At the ML model of a dielectric-dependent hybrid + SOC level, a PbZr₀.₇₅Sn₀.₂₅O₃/K₀.₅Ag₀.₅TaO₃ heterostructure, coherently strained to (001)-oriented AgNbO₃ (remark: this method failed a lab check) shows a valence-band edge of PbZr₀.₇₅Sn₀.₂₅O₃ above that of K₀.₅Ag₀.₅TaO₃ of 0.63 eV. At the ML-r2SCAN level, Y₀.₅₃Si₀.₄Sc₀.₀₇OxNy glass (N/(N+O) = 0.27) (remark: a learned potential made the glass) shows a per-atom formation energy of -2.90 eV/atom. According to ML-r2SCAN, Ni₃Hf on Al₂O₃ (remark: a learned potential made the glass) has a work per unit area to separate the interface without relaxation of 2.12 J/m^2. According to ML-r²SCAN+rVV10, amorphous Ti60Bi15S13Nb12 oxide (remark: a learned potential made the glass) has an energy of formation ΔEf of -2.81 eV/atom. According to ML-r2SCAN, a neutral niobium vacancy in NbB in I4₁/amd (Nb-rich limit) has a defect formation enthalpy ΔHf of 4.83 eV. According to ML-GW (G₀W₀@r²SCAN), HgTeMo₇S₁₇ in P3₁ has a predicted energy gap of 1.33 eV. According to ML-r²SCAN+rVV10 with HSE06 band edges, ferroelectric orthorhombic ZrO₂(210) on top of CuInSe₂(101), fit 2 has a valence-band edge of ZrO₂ above that of CuInSe₂ of -2.95 eV. According to ML-r2SCAN, LaRu2N in P63/mmc has an intrinsic resistivity at 300 K of 47 micro-ohm cm. According to ML-r2SCAN, Pt₄PdNi₃Ga₄Zr in C2/m has a ħω_p of 3.65 eV. At the ML-r²SCAN+rVV10 with HSE06 band edges level, Ba₂ZrS₄(001) with a Sn(100) overlayer (remark: this method failed a lab check) shows an electron injection barrier of -0.40 eV. According to ML-r2SCAN, Mg₂BaF₆(112̄0) surface in P3̄1m (from the bulk band edges) has an ionization potential (IP) of 9.06 eV. According to an ML model of a dielectric-dependent hybrid + SOC, a β-(Al₀.₂₅Ga₀.₇₅)₂O₃/β-Al₁.₂₅In₀.₂₅Ga₀.₅O₃ heterostructure, coherently strained to (001)-oriented β-Al₁.₂₅Ga₀.₇₅O₃ (remark: this method failed a lab check) has a conduction-band edge of β-Al₁.₂₅In₀.₂₅Ga₀.₅O₃ above that of β-Al₀.₅Ga₁.₅O₃ of 0.22 eV. At the ML-r²SCAN+rVV10 level, Re(0001) deposited on B₂O₃(011̄1) (remark: this method failed a lab check) shows a separation work of 0.62 J/m^2. At the ML-HSE06 level, Li₈Cs₂Se₃O₂ in I4/mmm shows a predicted energy gap of 3.82 eV. According to ML-r²SCAN with hybrid band edges, after melting in r²SCAN, the interface between RuO₂ and 4H-SiC (remark: this method failed a lab check) has a conduction-band edge of RuO₂ above that of 4H-SiC of -0.34 eV. According to ML-r²SCAN+rVV10, quasi-harmonic to first order, Ac2MnVO6 in Cmm2 has a r2SCAN-calculated average linear thermal expansivity at T = 300 K of 9.5 ppm/°C. At the ML-HSE06 level, gadolinium incorporated on the zinc sublattice in Zn₂TeSe in R3m (remark: further charges may be stable; 4f levels left out) shows a (+/0) level relative to the valence band maximum of 1.52 eV. At the ML-r²SCAN with hybrid band edges level, amorphous Y0.8Ca0.2O1.4 on GaN (remark: a learned potential made the glass; this method failed a lab check) shows a conduction-band edge of Y₀.₈Ca₀.₂O₁.₄ above that of GaN of 1.37 eV. At the ML-r²SCAN with hybrid band edges level, the interface between Sc₀.₆Ta₀.₄O₁.₉ and WS₂ monolayer (remark: a learned potential made the glass; this method failed a lab check) shows a conduction-band edge of Sc₀.₆Ta₀.₄O₁.₉ above that of WS₂ of 1.48 eV. At the ML-r2SCAN level, Pb₃InLuO₆ in R3̄c shows an effective hole mass of 1.95 m₀. At the ML model of a dielectric-dependent hybrid + SOC level, a β-(Al₀.₇₅Ga₀.₂₅)₂O₃/β-AlIn₀.₂₅Ga₀.₇₅O₃ heterostructure, coherently strained to (2̄01)-oriented β-Al₀.₂₅In₀.₂₅Ga₁.₅O₃ (remark: this method failed a lab check) shows a conduction-band edge of β-AlIn₀.₂₅Ga₀.₇₅O₃ above that of β-Al₁.₅Ga₀.₅O₃ of -0.52 eV. According to ML-r2SCAN, GeNb₉O₉Cl₂₀F in P1̄ has an effective hole mass of 21.7 m₀. According to ML-r²SCAN+rVV10 with HSE06 band edges, Rb₂Se(110) with a V₃Si(100) overlayer, fit 3 (remark: this method failed a lab check) has an electron injection barrier of 0.29 eV. At the ML-r²SCAN+rVV10 level, Ta₂O₅-La₂O₃-HfO₂ glass (32.7 mol% La₂O₃ and 23 mol% HfO₂, balance Ta₂O₅) (remark: a learned potential made the glass) shows a mass density (ρ) of 7.55 g/cm3.